Estimates from a network trained on simulations for real and hypothetical materials (not calculations):

- amorphous Ta₂₀.₉Pb₁₃.₄O₆₅.₇: ML-r2SCAN+rVV10 (remark: a learned potential made the glass) modulus of elasticity 54 GPa
- HgCoMnMo₄B₇N₇O₈Cl₆ (P3), (0001) slab: ML-r2SCAN+rVV10 surface formation energy 0.11 J/m^2
- CoIr₃Si₄ (Im-3m), (110) slab: ML-r2SCAN meta-GGA surface formation energy 0.83 J/m^2
- Ti2NbPd (Fm-3m), (110) surface: ML-r2SCAN+rVV10 WF 4.34 eV
- interface of β-Al₁.₂₅In₀.₅Ga₀.₂₅O₃ with β-Ga₂O₃ (substrate: β-Al₀.₂₅Ga₁.₇₅O₃(010)): an ML model of a dielectric-dependent hybrid + spin-orbit coupling (remark: this method failed a lab check) valence band step from β-Ga₂O₃ to β-Al₁.₂₅In₀.₅Ga₀.₂₅O₃ -0.12 eV
- BaMoN₃ (P2₁/c): ML-r2SCAN meta-GGA κ_L (avg., isotopically pure, 300 K, r2SCAN-BTE) 2.55 W m-1 K-1
- Cd0.5Mg0.5Te/Hg0.125Cd0.875Te on CdTe(001): ML-HSE06 + spin-orbit coupling (remark: this method failed a lab check) valence band step from Hg₀.₁₂₅Cd₀.₈₇₅Te to Cd₀.₅Mg₀.₅Te -0.39 eV
- MgIn₄As₄Se (R3m), As antisite on the Se site: ML-r2SCAN+rVV10 with HSE06 band edges (remark: further charges may be stable) (−/0) CTL above the VBM 0.01 eV
- CsCN₅ (P2₁/c), (10-4) slab: ML-r2SCAN meta-GGA surface formation energy 0.14 J/m^2
- BaW2O7 (P21/c): ML-r2SCAN+rVV10 hole eff. mass 5.6 m0
- amorphous Si₁₉La₁₁.₆Zr₄.₆O₆₄.₇: ML-r2SCAN+rVV10 (remark: a learned potential made the glass) formation energy per atom (E_form) -3.36 eV/atom
- Fm-3m AgCl (100)/R-3c AlF₃ (11-20), fit 2: ML-r2SCAN+rVV10 with HSE06 band edges valence band step from AlF₃ to AgCl 6.13 eV
- interface between Li and β-Ga₂O₃ (100): ML-r2SCAN with HSE06 band edges (remark: this method failed a lab check) n-SBH -0.19 eV
- FrNdPo2 (P63/mmc), Fe on Nd's site: ML-HSE06 hybrid DFT (remark: further charges may be stable; 4f levels left out) (−/0) CTL above the VBM 0.41 eV
- amorphous Si₂₅.₁Mg₁₂.₄O₆₂.₅: ML-r2SCAN meta-GGA (remark: a learned potential made the glass) formation energy per atom (ΔE_f) -2.91 eV/atom
- SrTa₄O₁₁ (P6₃22), Srᵢ migration, ion charge: 2, path: the easiest: ML-HSE06 on a learned potential's paths diffusion barrier 2.02 eV
- La₅SbTe₄ (R-3m), (0001) slab: ML-r2SCAN+rVV10 WF 3.91 eV
- Ba₅SeS₄ (C2/m), T = 300 K: ML-r2SCAN+rVV10 lattice thermal conductivity κ_l in the absence of isotopic disorder 4.4 W m-1 K-1
- amorphous Si₀.₉₁₂N₀.₀₈₈:H (32 at.% H, ρ = 2.265 g/cm³): ML-r2SCAN+rVV10 (remark: a learned potential made the glass) formation energy per atom (E_form) 0.12 eV/atom
- Im-3m W (111) covered by I-4 Zr₃Te (100), fit 3: ML-r2SCAN+rVV10 (remark: this method failed a lab check) work of separation W_sep 4.44 J/m^2
- interface of KTa₀.₇₅Nb₀.₂₅O₃ with CaZrO₃ (substrate: KTaO₃(001)): an ML model of a dielectric-dependent hybrid + spin-orbit coupling (remark: this method failed a lab check) conduction band step from KTa₀.₇₅Nb₀.₂₅O₃ to CaZrO₃ 2.41 eV
- niobium (P6₃/mmc), single ruthenium impurity atom: ML-r2SCAN meta-GGA E_sol relative to the pure solute element -0.61 eV
- Y13Ga2WN19 (P2/c): ML-r2SCAN meta-GGA total (electronic + ionic) dielectric constant 30.0
- Mg₈Al₆Zn₉Cu₄ (P4/mmm): ML-r2SCAN meta-GGA ρ(300 K) 9.7 micro-ohm cm